Machine-learning estimates:

Crystal & Space group & Case & Functional & Remark & Result \\
\hline
Zr4Zn4InBi & Cmm2 & - & ML-r2SCAN & - & predicted band gap 0.00 eV \\
TmNiSb (110)/SrTiO3 (100) junction & - & - & ML-r2SCAN+rVV10 with HSE06 band edges & 4f levels left out & valence offset (film less substrate) 3.26 eV \\
MnNiSb2 & P-3m1 & - & ML-r2SCAN+rVV10 & - & bulk modulus 88 GPa \\
amorphous Si85Y12Ti3 oxynitride with 38% N & - & - & ML-r2SCAN & a learned potential made the glass & predicted gap with tail states 2.60 eV \\
MnAl4Ga19Bi3 & P4/mmm & - & ML-r2SCAN & - & plasma frequency 5.26 eV \\
NdZr21PtRhC6 & Cmmm & neutral Rh vacancy defect (v_Rh), Rh-rich growth conditions & ML-r2SCAN & - & defect formation energy 3.14 eV \\
lanthanum zirconium silicon oxide glass (Zr/(La+Zr+Si) = 0.38, Si/(La+Zr+Si) = 0.19) & - & - & ML-r2SCAN & a learned potential made the glass & static dielectric constant 20.3 \\
C9H7NaO7 & P-1 & F atom occupying an O lattice site (F_O) & ML-r2SCAN+rVV10 with HSE06 band edges & further charges may be stable & transition level above valence band (0/-1) 3.61 eV \\
Nb8Rh23Ag & P4/mmm & - & ML-r2SCAN & - & predicted band gap 0.00 eV \\
Ti3AlC (100)/Co3O4 (110) Schottky contact & - & - & ML-r2SCAN+rVV10 with HSE06 band edges & this method failed a lab check & electron barrier 1.22 eV \\
Sn3Ag3Zn8 & Immm & - & ML-r2SCAN & - & plasma frequency 5.65 eV \\
Ba3SiSb4 & Pnma & - & ML-r2SCAN+rVV10 & - & hole mass 0.61 m_e \\
Rb2Cd(TeO3)2 & R-3m & - & ML-HSE06 & - & predicted band gap 4.83 eV \\
Ir3NiSi & P213 & (100) face & ML-r2SCAN & - & work function 5.05 eV \\
BaAg2BiF8 & Pmn21 & neutral Ba vacancy, Ba-rich & ML-r2SCAN & - & defect formation energy 10.33 eV \\
P21/m TiS3(001) on R-3c Ga2O3(10-11), fit 3 & - & - & ML-r2SCAN+rVV10 with HSE06 band edges & - & valence offset (film less substrate) 2.78 eV \\
Er2Pt/InGaAs2 (001) interface & - & - & ML-r2SCAN with HSE06 band edges & this method failed a lab check; 4f levels left out & electron barrier -0.37 eV \\
W host with B solute at T = 450 K & - & - & ML-r2SCAN & - & free energy of segregation to grain boundaries -3.41 eV \\
La0.5Bi0.5Ga0.25Sc0.75O3/Na0.5K0.5NbO3 heterojunction, coherently strained to (001)-oriented KTa0.25Nb0.75O3 & - & - & an ML model of a dielectric-dependent hybrid+SOC & this method failed a lab check & hole barrier from the first layer into the second 0.72 eV \\
MgSe0.625S0.375/In0.125Al0.3125Ga0.5625As0.5625Sb0.4375 heterojunction, coherently strained to (110)-oriented In0.875Al0.125As & - & - & ML-HSE06+SOC & this method failed a lab check & electron barrier from the first layer into the second -0.36 eV \\
PtSb (10-10)/CdCN2 (01-12) & - & - & ML-r2SCAN+rVV10 & this method failed a lab check & work of separation 0.47 J/m² \\
AuAsO4 & C2/c & N on O's site & ML-r2SCAN with HSE06 band edges & further charges may be stable & transition level above valence band (+1/0) 0.69 eV \\
RbInSn2F8 & P-1 & - & ML-r2SCAN & - & mean electron mass 0.94 electron masses \\
LuSc2NbB2O10 & P2/c & temp. 300 K & ML-r2SCAN & - & isotopically pure lattice thermal conductivity 4.7 W/(m K) \\
Er2O2Se (0001)/Rb2PtC2 (10-10) & - & - & ML-r2SCAN+rVV10 & this method failed a lab check & work of separation 0.23 J/m² \\
Ca5In2Sb6 & Pbam & - & ML-r2SCAN+rVV10 & without LO-TO splitting & top optical phonon 225 cm⁻¹ \\
Hf4GeSi3 & P21/m & (011) surface & ML-PBEsol & - & surface energy 1.98 J/m² \\
PtSbPS4 & P-1 & - & ML-G0W0 with spin-orbit coupling & - & predicted band gap 2.08 eV \\
ZnAlAsSe & R3m & N atom occupying a Se lattice site (N_Se), growth conditions giving the lowest defect formation energy & ML-r2SCAN with HSE06 band edges & further charges may be stable & formation energy with Fermi level in mid gap 2.24 eV \\
NaCr2Te4 & P2/m & - & ML-r2SCAN & - & predicted band gap 0.00 eV \\
Cs2Tl3Ag5Se5 & P21/m & - & ML-r2SCAN & without LO-TO splitting & top optical phonon 186 cm⁻¹ \\
Ti2AlGe3 & Amm2 & (100) face & ML-RPBE & - & adsorption energy of OH by RPBE -0.79 eV \\